ML-HSE06 + SOC gives the interface of Al0.875Ga0.125P0.1875Sb0.8125 with InP, pseudomorphic on ZnTe(110) (remark: this method failed a lab check) a valence band offset of Al0.875Ga0.125P0.1875Sb0.8125 with respect to InP of 0.51 eV. ML-r2SCAN+rVV10 predicts that KHf20HTe8 (space group Pm) has a formation energy per atom of -0.53 eV atom⁻¹. ML-r²SCAN gives the (10-14) surface of K5Sn2 (space group R-3m) a WF of 2.01 eV. ML-r2SCAN+rVV10 predicts that BaF2(111) (Fm-3m) on top of MgO(100) (Fm-3m) (remark: this method failed a lab check) has a work of separation per unit area of 0.47 J/m^2. ML-r²SCAN gives VCoSi on c-BN(001) an interface energy per unit area of 4.46 J/m^2. ML-r2SCAN+rVV10 predicts that Se0.55In0.37As0.08 glass (remark: a learned potential made the glass) has an elastic modulus (E) of 33.7 GPa. ML-r2SCAN+rVV10 gives Cr3C2(100) (Pnma) on top of BN(0001) (P63/mmc) (remark: this method failed a lab check) a work of separation per unit area of 0.69 J/m^2. an ML model of a dielectric-dependent hybrid + SOC gives the interface of CaSnO3 with Pb0.5Sr0.5SnO3, pseudomorphic on YScO3(001) (remark: this method failed a lab check) a valence band offset of CaSnO3 with respect to Sr0.5Pb0.5SnO3 of -1.34 eV. ML-r²SCAN gives TiGa3 on top of AlGaAs2(001) an interface energy per unit area of 0.97 J/m^2. ML-r2SCAN+U gives a neutral oxygen vacancy defect in triclinic ordered KNa0.5Li0.5MnAs2O6 (space group P-1, no. 2) (O-rich) a formation energy E_f of 2.66 eV. ML-r²SCAN predicts that the (31-3) monoclinic V2Rh5Fe5 surface (space group C2/m, no. 12) has a γ_surf of 2.32 J/m^2. ML-r2SCAN+rVV10 gives tetragonal Ta8GaBi (space group I4mm, no. 107) a formation energy per atom of 0.00 eV atom⁻¹.